| Crystal | Symmetry | Theory | Birefringence at 589 nm |
|---|---|---|---|
| Ag3AuSe2 | R32, No. 155 | ML-r2SCAN shifted to the HSE06 gap | 0.4 |
| NaRb2SrCl5 | Immm, No. 71 | ML-r2SCAN+rVV10 shifted to the HSE06 gap | 0.013 |
| Rb2GeTe4 | P2_1/c, No. 14 | ML-r2SCAN+rVV10 shifted to the HSE06 gap | 0.8 |
| NBa2S4 | P4_2/nmc, No. 137 | ML-r2SCAN shifted to the HSE06 gap | 0.3 |
| RbAs4F13 | I-4, No. 82 | ML-r2SCAN+U shifted to the HSE06 gap | 0.03 |
| Bi2Sb2AsPb4S12 | Cmc21 | ML-r2SCAN+rVV10 shifted to the HSE06 gap | 0.3 |
| K2MoO2Br4 | C2/m | ML-r2SCAN+U+rVV10 shifted to the HSE06 gap | 0.4 |
| Ca2InAt2 | R-3m, No. 166 | ML-r2SCAN+rVV10 shifted to the HSE06 gap | 0.4 |